Approximate values: calculated results with some random noise added.

Using approximate r2SCAN, we find that the transition level above valence band (+1/0) for C incorporated on the N sublattice adjacent to Be incorporated on the B sublattice (CN–BeB) in h-boron nitride is -0.25 eV.
[approximate HSE06] The transition level above valence band (+1/-1) for interstitial O adjacent to P incorporated on the Ge sublattice (O_i–P_Ge) in zinc-blende Si0.5Ge0.5 (ordered alloy phase) is 1.24 eV.
Next is Sc incorporated on the Hf sublattice adjacent to N incorporated on the O sublattice (ScHf–NO) in polar orthorhombic hafnia (Pca21) (remark: the host may rearrange around N_O–Sc_Hf(+4); N_O–Sc_Hf(+4) may not be converged), where approximate r2SCAN puts the transition level above valence band (+4/+3) at -0.1 eV.
Q: What is the approximate HSE06 transition level above valence band (+2/+1) for a substitutional Sb impurity adjacent to a substitutional Pt impurity (SbSi–PtSi) in silicon (remark: at or just beyond a band edge in HSE06)? A: about -0.2 eV.
If you need the transition level above valence band (-1/-2) for Sn on In's site next to a vacancy of In in CuAu-I ordered InGaAs2 (P-4m2, an ordered alloy) (remark: Sn_In–v_In can rearrange into a lower defect), approximate HSE06 gives about 0.68 eV.
For the transition level above valence band (-1/-2) for a N-on-O antisite adjacent to Al incorporated on the Si sublattice (NO–AlSi) in sinoite (disilicon dinitride oxide), the approximate r2SCAN value is about 2.83 eV.
For the transition level above valence band (0/-1) of a Ge vacancy adjacent to a substitutional N impurity (VGe–NGe) in germanium, approximate r2SCAN yields about 0.02 eV.
Approximate r2SCAN | interstitial H adjacent to S incorporated on the O sublattice (H_i–S_O) in alpha-quartz silicon dioxide | transition level above valence band (+1/-1) | 4.0 eV
System: Zr incorporated on the Sc sublattice adjacent to Si incorporated on the Sc sublattice (ZrSc–SiSc) in cubic scandia (Ia-3); functional: approximate HSE06; transition level above valence band (+2/+1): 4.95 eV.
For interstitial H adjacent to an O vacancy (H_i–V_O) in zircon-type ZrSiO4, the transition level above valence band (-1/-2) at the approximate r2SCAN level of theory is 4.45 eV.
We consider Sc on Zr's site next to a vacancy of O in monoclinic ZrO2 (P21/c), for which the approximate PBE0 transition level above valence band (+2/+1) is 0.65 eV.
The approximate r2SCAN number for the transition level above valence band (+5/+1) of interstitial Li adjacent to C incorporated on the O sublattice (Li_i–C_O) in monoclinic hafnia (remark: C_O–Li_i(+5) may not be converged) is about 2.04 eV.
Approximate r2SCAN transition level above valence band (0/-2) for F on O's site next to N on O's site in Si2N2O (Cmc21) (remark: F_O–N_O(-2) has rearranged away from the named sites): 3.28 eV.
Turning to Cl on O's site next to interstitial H in monoclinic ZrO2 (P21/c), the approximate HSE06 transition level above valence band (+4/+2) amounts to 0.72 eV.
If approximate PBE0 is used for Si incorporated on the Hf sublattice adjacent to C incorporated on the O sublattice (SiHf–CO) in polar orthorhombic hafnia (Pca21), the resulting transition level above valence band (+4/+2) is about 3.4 eV.
The approximate PBE0 result for the transition level above valence band (+1/-1) of a Zr vacancy adjacent to P incorporated on the Si sublattice (VZr–PSi) in zircon (ZrSiO4) (remark: the host may rearrange around P_Si–v_Zr(+1); P_Si–v_Zr can rearrange into a lower defect) is 2.32 eV.
What does approximate r2SCAN give for the transition level above valence band (+1/-1) of an O vacancy adjacent to F incorporated on the O sublattice (VO–FO) in α-quartz germania (P3121)? about 3.71 eV.
Checked the approximate r2SCAN transition level above valence band (+1/0) for Sc incorporated on the Hf sublattice (ScHf) in monoclinic ordered Hf0.5Zr0.5O2 (Pc, ordered alloy phase) (remark: the host may rearrange around Sc_Hf(+1)) and got about 0.32 eV.
